At the ML-r²SCAN level, amorphous SiO2/HfO2 with an oxide layer of 50% Ge and 50% Tl, at 10.9×10¹⁴ cations/cm² (remark: a learned potential made the glass; this method failed a lab check; the HfO2 is largely crystalline) shows a threshold shift of -0.807 V. According to ML-r²SCAN, amorphous SiO2/HfO2 with an oxide layer of Rb (remark: a learned potential made the glass; this method failed a lab check; the HfO2 is largely crystalline) has a threshold shift of -2.192 V. At the ML-r²SCAN level, (Na,Bi)O_x-inserted amorphous SiO2/HfO2 (inserted cations: 75% Na, 25% Bi) (remark: a learned potential made the glass; this method failed a lab check; the HfO2 is largely crystalline) shows a threshold shift of -1.460 V. At the ML-r²SCAN level, (Gd,Pb)O_x-inserted amorphous SiO2/HfO2 (inserted cations: 75% Gd, 25% Pb) (remark: a learned potential made the glass; this method failed a lab check; the HfO2 is largely crystalline) shows a threshold shift of -0.594 V.